{"compound": "amorphous Sb20Al11Se69", "method": "an ML model of a learned potential", "ρ [g/cc]": 4.73}
{"compound": "Se-Sb-Ge-Ga glass (17 at.% Sb, 10 at.% Ge and 9 at.% Ga, balance Se)", "method": "an ML model of a learned potential", "ρ [g/cc]": 4.71}
{"compound": "Se-Ge-Si glass (27 at.% Ge and 14 at.% Si, balance Se)", "method": "an ML model of a learned potential", "ρ [g/cc]": 3.86}
{"compound": "amorphous Se oxynitride with 37% N", "method": "an ML model of a learned potential", "ρ [g/cc]": 3.72}
{"compound": "Si-Y-O glass (cation ratio Si:Y = 79:21)", "method": "an ML model of a learned potential", "ρ [g/cc]": 2.77}
{"compound": "Se-As-Ge glass (29 at.% As and 13 at.% Ge, balance Se)", "method": "an ML model of a learned potential", "ρ [g/cc]": 4.13}
{"compound": "amorphous As23Ge14S53Se10", "method": "an ML model of a learned potential", "ρ [g/cc]": 2.96}
{"compound": "Si-La-Ti-O glass (cation ratio Si:La:Ti = 54:38:8)", "method": "an ML model of a learned potential", "ρ [g/cc]": 4.05}
{"compound": "non-crystalline Ga-As (26 at.% As, balance Ga)", "method": "an ML model of a learned potential", "ρ [g/cc]": 4.80}
{"compound": "Ge-As-Te glass (24 at.% As and 11 at.% Te, balance Ge)", "method": "an ML model of a learned potential", "ρ [g/cc]": 5.00}
{"compound": "As-Si-Sb glass (25 at.% Si and 9 at.% Sb, balance As)", "method": "an ML model of a learned potential", "ρ [g/cc]": 4.28}
{"compound": "amorphous Si82Sc9Al9 oxynitride with 10% N", "method": "an ML model of a learned potential", "ρ [g/cc]": 2.43}